ML-r2SCAN with HSE06 band edges predicts that the Scᵢ defect in scandium(III) sulfide (Sc₂S₃) (C2/m) (remark: further charges may be stable) has a (1+/0) defect level above the top of the valence band of 1.89 eV.
ML-r2SCAN with HSE06 band edges predicts that Cl on O's site in Y2O3 (C2/m) (remark: further charges may be stable) has a (1+/0) defect level above the top of the valence band of 5.17 eV.
ML-HSE06 predicts that Pd on Y's site in BaSrY2S5 (Pbam) (remark: further charges may be stable) has a (1+/0) defect level above the top of the valence band of 0.46 eV.
ML-r2SCAN+rVV10 with HSE06 band edges predicts that the V_P defect in C₇H₁₀Ga₃FNO₁₂P₃ (P-1) (remark: further charges may be stable) has a (1+/0) defect level above the top of the valence band of 2.74 eV.
ML-HSE06 predicts that Nb on Zr's site in Sr7Zr(BO3)6 (R-3) (remark: further charges may be stable) has a (1+/0) defect level above the top of the valence band of 3.15 eV.
ML-HSE06 predicts that the Te_N defect in Cd₂TaN₃ (C2/m) (remark: further charges may be stable) has a (1+/0) defect level above the top of the valence band of 1.76 eV.
ML-r2SCAN with HSE06 band edges predicts that Mn on Mg's site in CaMg3(SnO3)4 (R32) (remark: further charges may be stable) has a (1+/0) defect level above the top of the valence band of 2.79 eV.
ML-DD-RSH-CAM gives the V_Te defect in CdHgTe₂ (F-43m) (remark: further charges may be stable) a (1+/0) defect level above the top of the valence band of 0.64 eV.